Values estimated by a neural network for real and hypothetical materials:

two-layer HfSiTe; ML-r2SCAN+rVV10 (remark: this method failed a lab check); work of adhesion (Wad): 0.442 J/m^2